Estimates, from a fitted model

For each compound: ML-estimated enthalpy of formation [eV/atom]; ML-estimated Debye temperature [kelvins]; ML-estimated volume per atom [Å³]; ML-estimated Knoop hardness [GPa]
FeH3O3 (P63/m): -1.26 509 8.27 3.86
Nb2SrS6: -1.31 257 22.6 2.52
FeAs2O4: -1.42 306 14.32 2.75
Sn2Yb: -0.61 205 26.5 1.52
PtSrF6: -2.54 203 14.33 2.19
Pb2Ga3I13: -0.59 107 41.4 0.80
TaRu8: -0.11 456 14.04 5.5
Cd2N6: 0.53 237 14.73 1.80
GdRe2 (P63/mmc): -0.16 237 18.73 6.5
HRh2: 0.05 394 10.05 3.60
Zr6O5: -2.74 474 13.32 12.7
CuSeO4 (copper(II) selenate): -0.82 341 12.29 3.71
HfAl2.6Zn0.4: -0.42 435 16.97 4.39
V2F5: -3.17 410 12.18 5.3
Cs2WO4 (cesium tungstate): -2.35 155 23.1 1.59
W5NaCs3O17: -2.29 268 15.90 4.38
PH3 (R-3): 0.02 226 13.83 1.23
PrCa2H7Se2O13: -1.78 362 11.48 2.38
Mo1.45Pt0.55: -0.15 361 15.43 8.1
CsAuCl4 (cesium tetrachloroaurate(III)): -1.09 111 31.0 0.65
RuK2F6: -2.57 267 14.97 2.30
HfFO0.43: -2.92 315 13.83 9.7
CoI3: -0.26 122 33.9 1.23
AsF3 (arsenic(III) fluoride) (R-3): -2.18 180 16.59 0.91